Output of a DFT surrogate for known or invented materials (not simulated directly):

ML-r2SCAN meta-GGA run on SmNiC2 (Amm2) finished: resistivity ρ at 300 K = 68 μΩ cm
ML-PBEsol with spin–orbit coupling run on ZrAlN (P4/nmm) finished: resistivity ρ at 300 K = 21.6 μΩ cm
ML-r2SCAN meta-GGA run on Tb6Ti2Ga2B17 (Cmcm) finished: resistivity ρ at 300 K = 28.4 μΩ cm
ML-DFT (PBEsol) run on Ho2NiSi3 (Fmmm) finished: resistivity ρ at 300 K = 27.0 μΩ cm
ML-r2SCAN meta-GGA run on La2NiPd2S2 (R-3m) finished: resistivity ρ at 300 K = 59 μΩ cm
ML-PBEsol with spin–orbit coupling run on Sr3Zn12Sn6Au16 (P1) finished: resistivity ρ at 300 K = 50 μΩ cm
ML-r2SCAN meta-GGA run on YTh5N4 (P-3m1) finished: resistivity ρ at 300 K = 47 μΩ cm
ML-r2SCAN meta-GGA run on Ti3MoC3 (Pc) finished: resistivity ρ at 300 K = 45.1 μΩ cm
ML-DFT (PBEsol) run on BaPtP (P21/c) finished: resistivity ρ at 300 K = 128 μΩ cm
ML-PBEsol with spin–orbit coupling run on Zn5Fe2Au5 (P3) finished: resistivity ρ at 300 K = 29.0 μΩ cm
ML-r2SCAN meta-GGA run on YCuGa (I4/mmm) finished: resistivity ρ at 300 K = 33.0 μΩ cm
ML-PBEsol with spin–orbit coupling run on SrAu4Al4 (I4/m) finished: resistivity ρ at 300 K = 30.2 μΩ cm